Estimates for ideal, clean interfaces

film of Cu (111) on BaAgP (10-10) by ML-r²SCAN+rVV10 (remark: this method failed a lab check: work of separation) => work of separation 1.17 J/m2
film of TiGa3 (101) on TiAl3 (001) by ML-r²SCAN+rVV10 => work of separation 3.05 J/m2
film of Hf (0001) on Ti2N (111) by ML-r²SCAN+rVV10 => work of separation 4.2 J/m2
film of Cr2AlC (0001) on Nb (100) by ML-r²SCAN+rVV10 => work of separation 4.59 J/m2
film of Co2AlSi2 (0001) on CaF2 (111) by ML-r²SCAN+rVV10 (remark: this method failed a lab check: work of separation) => work of separation 0.61 J/m2
Ba(110) on CaF2(110) (fluorite structure) by ML-r²SCAN+rVV10 (remark: this method failed a lab check: a work of adhesion's change between two substrates) => work of separation 0.44 J/m2
film of TaC (100) on Ni3Sn4 (100) by ML-r²SCAN+rVV10 => work of separation 2.68 J/m2
film of Cu3Au (100) on SrSn (001) by ML-r²SCAN+rVV10 => work of separation 1.87 J/m2
Fm-3m Au(100) on I4/mcm Mo2B(211) by ML-r²SCAN+rVV10 => work of separation 3.2 J/m2
film of Y (0001) on scheelite-structured PbWO4 (001) by ML-r²SCAN+rVV10 (remark: this method failed a lab check: a work of adhesion's change between two substrates) => work of separation 2.09 J/m2
film of Ba2PbO4 (110) on ScN (100) by ML-r²SCAN+rVV10 => work of separation 1.39 J/m2
film of TmIn3 (110) on Al (100) by ML-r²SCAN+rVV10 => work of separation 1.67 J/m2
film of PtGe2 (010) on CaGa4O7 (100) by ML-r²SCAN+rVV10 (remark: this method failed a lab check: work of separation) => work of separation 1.52 J/m2
film of YB4 (001) on MgAg (100) by ML-r²SCAN+rVV10 => work of separation 2.54 J/m2
film of NiAs (10-11) on YCuO2 (10-10) by ML-r²SCAN+rVV10 (remark: this method failed a lab check: work of separation) => work of separation 1.12 J/m2
film of YB6 (111) on NiSb (10-10) by ML-r²SCAN+rVV10 => work of separation 0.85 J/m2
P63/mmc Ti2AlN(0001) on I4/m Ga2Te5(100) by ML-r²SCAN+rVV10 (remark: this method failed a lab check: work of separation) => work of separation 2.81 J/m2
film of ScPt (111) on WSi2 (110) by ML-r²SCAN+rVV10 => work of separation 3.69 J/m2
film of Cu (111) on KPrS2 (10-14) by ML-r²SCAN+rVV10 (remark: this method failed a lab check: work of separation) => work of separation 0.9 J/m2
Fm-3m PbS(100) on Pnma GaO2H(100) by ML-r²SCAN+rVV10 => work of separation 0.33 J/m2
film of AlF3 (10-14) on AgBr (110) by ML-r²SCAN+rVV10 => work of separation 0.47 J/m2
film of Na (110) on rutile-structured OsO2 (101) by ML-r²SCAN+rVV10 (remark: this method has passed no lab check, and failed one on pairs that react) => work of separation 1.68 J/m2
film of In (110) on Ca4As2O (101) by ML-r²SCAN+rVV10 (remark: this method failed a lab check: work of separation) => work of separation 0.98 J/m2
I-42d AgInTe2(110) on P42/mnm SnO2(100) by ML-r²SCAN+rVV10 => work of separation 0.68 J/m2
film of NbIr (100) on Ru7B3 (10-10) by ML-r²SCAN+rVV10 => work of separation 5.56 J/m2
film of NbAu2 (10-10) on Ir (111) by ML-r²SCAN+rVV10 => work of separation 5.66 J/m2
film of ZrB12 (100) on Nb3Al2C (100) by ML-r²SCAN+rVV10 => work of separation 4.64 J/m2
film of NiSi2 (110) on MoSi2 (001) by ML-r²SCAN+rVV10 => work of separation 2.28 J/m2
film of Co2B (110) on Li2CN2 (101) by ML-r²SCAN+rVV10 (remark: this method failed a lab check: work of separation) => work of separation 1.02 J/m2
film of Re (0001) on ZrO2 (101) (tetragonal zirconia type) by ML-r²SCAN+rVV10 (remark: this method failed a lab check: a work of adhesion's change between two substrates) => work of separation 1.61 J/m2
film of TmN (100) on SnO (001) by ML-r²SCAN+rVV10 => work of separation 0.5 J/m2
film of Li (110) on ferroelectric orthorhombic HfO2 (100) by ML-r²SCAN+rVV10 (remark: this method failed a lab check: work of separation) => work of separation 1.43 J/m2